Machine-learning estimates, not calculations

compound & functional & remark & work of separation (WoS) [J/m²] \\
\hline
Y(0001) deposited on TiSi$_2$(010) (C49 type) & ML-estimated r2SCAN+rVV10 & this method has passed no lab check, and failed one on pairs that react & 3.03 \\